Estimates, from a fitted model

Columns: ML-estimated E_g [electronvolts]; ML-estimated electronic permittivity; ML-estimated volume per atom [Å³ per atom]
Tb0.96Gd0.04FeO3 = 2.1 5.3 11.4
Ag2Zn(GeTe3)2 = 0.55 12 29
CdGe3Li2Te8 = 0.8 9 30
Y3.8Ho0.2GaSbS9 = 2.1 6.7 22
BaS2Sb2 = 1.4 8 30
AlNaS2 = 4.3 3.8 22
Sr0.2Ca0.8HfO3 = 6.0 4.0 13.0
Ag2C4MnN2O2 = 3.1 3.8 15.9